1. Cu2ZrPt (F-43m): ML-r2SCAN meta-GGA estimated band gap 0.0 eV